Within ML-r2SCAN, Hg2ScNi7P3 in I-4m2 is found to have a plasma frequency of 3.19 eV.
Within ML-r2SCAN, YCoPt2 in Amm2 is found to have a plasma frequency of 3.37 eV.
Within ML-r2SCAN, GaRu$_{2}$B$_{2}$ in I4/mmm, no. 139 is found to have a plasma frequency of 4.55 eV.
Within ML-r2SCAN+U, BiW4O12 in I4/mmm is found to have a plasma frequency of 3.46 eV.
Within ML-r2SCAN, Al$_{4}$Pd$_{4}$La$_{3}$ in I-43m, no. 217 is found to have a plasma frequency of 2.57 eV.
SrCa$_{2}$Ag$_{3}$Ge$_{3}$Ru$_{2}$Rh in P4mm, no. 99 was studied in ML-r2SCAN, where its plasma frequency equals 3.28 eV.
Within ML-r2SCAN, BiAgRhTi in Pmmm, no. 47 is found to have a plasma frequency of 4.08 eV.
CaCo2Sb2 in P4/nmm was studied in ML-r2SCAN, where its plasma frequency equals 3.24 eV.